Machine-learning estimates, not calculations

{"compound": "TiN(001) on Ta2B(101) (CuAl2 structure)", "method": "ML-r2SCAN+rVV10", "remark": "this method has passed no lab check, and failed one on pairs that react", "W_sep [J/m2]": 3.57}
{"compound": "Cmcm ZrSi2(021) on P-4m2 AlGaAs2(112) [zincblende (110)]", "method": "ML-r2SCAN+rVV10", "remark": "this method failed a lab check: work of separation", "W_sep [J/m2]": 1.16}
{"compound": "Fm-3m YSb(100) on Cmce Ba2PdF6(100)", "method": "ML-r2SCAN+rVV10", "remark": "this method failed a lab check: work of separation", "W_sep [J/m2]": 1.56}
{"compound": "Ca₃SiO(001)/AlGaAs₂(100) [zincblende (110)] junction", "method": "ML-r2SCAN+rVV10", "W_sep [J/m2]": 1.34}
{"compound": "TiGe₂(111)/FePt(001) junction", "method": "ML-r2SCAN+rVV10", "W_sep [J/m2]": 3.6}
{"compound": "HfSi₂(021)/Ba₃W₂O₉(112̄3) junction", "method": "ML-r2SCAN+rVV10", "remark": "this method failed a lab check: work of separation", "W_sep [J/m2]": 0.89}
{"compound": "tetragonal YSi₂(001)/Ba₂PdF₆(100) junction", "method": "ML-r2SCAN+rVV10", "remark": "this method failed a lab check: work of separation", "W_sep [J/m2]": 0.99}
{"compound": "IrGe(001)/PdTe(101̄0) junction", "method": "ML-r2SCAN+rVV10", "W_sep [J/m2]": 2.1}
{"compound": "Co(0001) coating on Ta-terminated Ta₂N(101̄1) (ε-Fe2N type)", "method": "ML-r2SCAN+rVV10", "remark": "this method has passed no lab check, and failed one on pairs that react", "W_sep [J/m2]": 4.65}
{"compound": "hexagonal NbN(101̄0)/MnF₂(110) junction", "method": "ML-r2SCAN+rVV10", "remark": "this method failed a lab check: work of separation", "W_sep [J/m2]": 1.04}
{"compound": "P42/mnm CrO2(100) on P6/mmm TiB2(10-12)", "method": "ML-r2SCAN+rVV10", "W_sep [J/m2]": 3.96}
{"compound": "GdAlO₃(110)/MgTiO₃(0001) junction", "method": "ML-r2SCAN+rVV10", "W_sep [J/m2]": 2.31}
{"compound": "Pm-3m RuAl(110) on R-3m Tl2O(0001)", "method": "ML-r2SCAN+rVV10", "remark": "this method failed a lab check: work of separation", "W_sep [J/m2]": 1.49}
{"compound": "Fddd TiSi2(001) on Fm-3m Li3Sb(111)", "method": "ML-r2SCAN+rVV10", "remark": "this method failed a lab check: work of separation", "W_sep [J/m2]": 1.31}
{"compound": "CuTe(001)/Ta₃AlC₂(0001) junction", "method": "ML-r2SCAN+rVV10", "W_sep [J/m2]": 1.72}
{"compound": "I4/mmm NbGa3(112) on Fm-3m CaF2(110)", "method": "ML-r2SCAN+rVV10", "remark": "this method failed a lab check: work of separation", "W_sep [J/m2]": 0.66}
{"compound": "Y₃TaO₇(010)/polar orthorhombic ZrO₂(100) junction", "method": "ML-r2SCAN+rVV10", "W_sep [J/m2]": 2.13}
{"compound": "Fm-3m ThGe(100) on R-3m NaTlO2(10-14)", "method": "ML-r2SCAN+rVV10", "remark": "this method failed a lab check: work of separation", "W_sep [J/m2]": 2.25}
{"compound": "Pnma ZrPtGe(001) on P6222 NbSi2(10-11)", "method": "ML-r2SCAN+rVV10", "W_sep [J/m2]": 3.3}
{"compound": "Ti(0001)/VH₂(110) junction", "method": "ML-r2SCAN+rVV10", "W_sep [J/m2]": 4.02}
{"compound": "Ti₃Al(0001)/V₂C(010) junction", "method": "ML-r2SCAN+rVV10", "W_sep [J/m2]": 4.74}
{"compound": "CaTi₂O₄(010)/Si(111) junction", "method": "ML-r2SCAN+rVV10", "remark": "this method failed a lab check: work of separation", "W_sep [J/m2]": 2.15}
{"compound": "Y₃Ge₅(011)/monoclinic Al₂O₃(100) junction", "method": "ML-r2SCAN+rVV10", "remark": "this method failed a lab check: work of separation", "W_sep [J/m2]": 0.72}
{"compound": "Nb₂O₅(100)/4H SiC(112̄0) junction", "method": "ML-r2SCAN+rVV10", "W_sep [J/m2]": 2.48}
{"compound": "TeO₂(100)/AgScSe₂(101̄2) junction", "method": "ML-r2SCAN+rVV10", "W_sep [J/m2]": 0.65}
{"compound": "Fm-3m Cs2SnCl6(100) on Pm-3m K3OI(100)", "method": "ML-r2SCAN+rVV10", "W_sep [J/m2]": 0.46}
{"compound": "Pt(100)/BaNiO₃(101̄0) junction", "method": "ML-r2SCAN+rVV10", "remark": "this method failed a lab check: work of separation", "W_sep [J/m2]": 0.66}
{"compound": "TiAl(101)/Au(100) junction", "method": "ML-r2SCAN+rVV10", "W_sep [J/m2]": 3.58}
{"compound": "Co₂AlSi₂(011̄1)/VFeSb(100) junction", "method": "ML-r2SCAN+rVV10", "remark": "this method failed a lab check: work of separation", "W_sep [J/m2]": 2.98}
{"compound": "MnAs(101̄0)/Nb₂AlC(0001) junction", "method": "ML-r2SCAN+rVV10", "W_sep [J/m2]": 3.16}
{"compound": "Pnma PtSi(101) on Pm-3m LuPd(110)", "method": "ML-r2SCAN+rVV10", "W_sep [J/m2]": 2.99}
{"compound": "R3m InSe(0001) on Pn-3m Cu2O(111)", "method": "ML-r2SCAN+rVV10", "W_sep [J/m2]": 0.53}